- NdO₃ (Cmcm, #63), vacancy-mediated Nd self-diffusion, path: the easiest: ML-r²SCAN+rVV10 on a learned potential's paths E_mig 2.16 eV
- Li₃KTe₂ (C2/m, #12), Te self-interstitial, growth conditions most conducive to defect formation: ML-r²SCAN+rVV10 with HSE06 band edges (remark: further charges may be stable) formation energy ΔE_f with the Fermi level at the center of the bandgap 1.58 eV
- film of K(110) on wurtzite-type GaN(10−10): ML-r²SCAN+rVV10 (remark: this method failed a lab check) work of separation 0.85 J/m²
- Li₂MnSiO₄ (lithium manganese silicate) (Pc, #7): ML-r²SCAN+U and HSE06 static ε_r 6.26
- bilayer NaOs2O4(OH): ML-r²SCAN+rVV10 (remark: this method failed a lab check) work of separation 0.641 J/m²
- WSe₂(0001) (P6₃/mmc) covered by XeF₄(100) (P2₁/c): ML-r²SCAN+rVV10 with HSE06 band edges valence band offset ΔE_v (positive if lower in the substrate) -4.18 eV
- Ti₄Zr₃ScKO₁₆ (P1, #1): ML-r²SCANh ε_inf 4.26
- Tb(0001) (P6₃/mmc)/SrSb₂O₆(10-11) (P-31m) contact: ML-r²SCAN+rVV10 with HSE06 band edges (remark: this method failed a lab check; 4f levels left out) Φ_Bn 0.25 eV
- amorphous Si74Y18Ta8 oxide: an ML model of a learned potential mass per unit volume 3.12 g/cm³
- CaSb2O6 (P-31m): ML-r²SCAN+rVV10 average lattice thermal conductivity κ_L at 300 K without isotope scattering (Boltzmann transport equation, r2SCAN) 13.9 W/m·K
- Ca₃BiN(100) (Pm-3m) covered by La₂O₂Te(101) (I4/mmm): ML-r²SCAN+rVV10 with HSE06 band edges valence band offset ΔE_v (positive if lower in the substrate) -1.97 eV
- Ta in the Ti matrix (T = 800 K): ML-r2SCAN free energy of grain boundary segregation -0.21 eV